1. Ti2GeHf (P63/mmc), (10-10) face: ML-r2SCAN half the trace of the surface stress tensor (tensile positive) 1.90 N/m
2. NiSc2P2 (P63/mmc): ML-r2SCAN reflectance R(λ_dip) 37.3 %
3. Zn6Rh (Cmmm): ML-r2SCAN −ε1/ε2 at 633 nm 0.17
4. LuSm6B9Se3I2 (P21/m): ML-r2SCAN RMS Fermi velocity 3.29 ×10⁵ m/s
5. GaMnGd3S7 (P63): ML-r²SCAN and HSE06 largest thickness-shear coupling k² 5.6 %
6. V23Mg3Eu12Si2P6 (Pm-3m): ML-r2SCAN energy of the lowest non-ferromagnetic order relative to the ferromagnetic state -11 meV per magnetic atom
7. Sn2Pd2CaBa (P-3m1): ML-r2SCAN real part of the dielectric function at 633 nm -4.3
8. IrS2 (P21/c), at 300 K: ML-r2SCAN median mean free path of heat carriers 140 nm